Estimated by a model fitted to DFT

| Crystal | System | Method | Remark | Result |
|---|---|---|---|---|
| 3C-SiC | single Ag atom replacing C paired with substitutional Sc on the Si site at nearest-neighbour distance | ML-predicted HSE06 | shallow levels aren't counted | +2/+1 charge-state transition energy above the VBM 0.27 eV |
| monoclinic ZrO2 | calcium substituting for zirconium next to magnesium substituting for zirconium | surrogate HSE06 | - | binding energy (positive if they attract) (Ca_Zr(0) + Mg_Zr(0) → Ca_Zr–Mg_Zr(0)) 0.97 eV |